ML estimates for materials that may not exist (not simulated directly):

With ML-r2SCAN+rVV10 with HSE06 band edges, we obtain for a Mg vacancy (V_Mg) in trigonal AgAlMg₃Ca₂Se₇ (space group P3̄, #147) (remark: further charges may be stable) an ε(0/-1) − Ev of 0.5 eV. With ML-r2SCAN, we obtain for rhombohedral BaC₂S₂P₂ (space group R3̄c, #167) (remark: without LO-TO splitting) a highest optical phonon frequency at Γ of 1315 cm⁻¹. With ML-r2SCAN, we obtain for Rh₂Si/InAlP₂(001) an interfacial energy per unit area (γ_int) of 0.8 J/m². With ML-r2SCAN, we obtain for a-Fe₆₆Zr₁₂P₂₂ (remark: a learned potential made the glass) a dens. of 6.9 g/cm³.